Machine-learning estimates, not calculations

formula  system  theory  remark  result
α-Al2O3  Ca_Al-Hf_Al pair  surrogate HSE06  shallow levels aren't counted  transition level for 0/-1 relative to the VBM 7.19 eV
polar orthorhombic HfO2  tungsten on the hafnium site beside a Si_O substitution  surrogate HSE06  shallow levels aren't counted  transition level above valence band (-2/-3) 5.16 eV